Estimates, from a fitted model

# ML-estimated Debye temperature Θ_D [K]; ML-estimated shear modulus G [GPa]; ML-estimated bulk modulus [GPa]; ML-estimated linear expansion coefficient [10⁻⁶ K⁻¹]; ML-estimated enthalpy of formation from the elements [eV atom⁻¹]
ScIr2B2Si (space group I4/mmm, tetragonal): 420 110 239 7.4 -0.78
Nd11Pt4In9: 220 33 71 13.3 -0.8
DyPt4Pb: 210 57 173 10.3 -0.71
Ca2ScSnO6: 570 80 158 9.2 -3.1
AlSiSe: 290 23 35.3 7.9 -0.73
TiNbVMo: 340 53 172 8.2 -0.09
Sn0.95Zr0.05B0.97O0.01: 400 66 103 9.1 -0.02
TaSe1.25Te0.75: 170 24 45.9 11.0 -0.73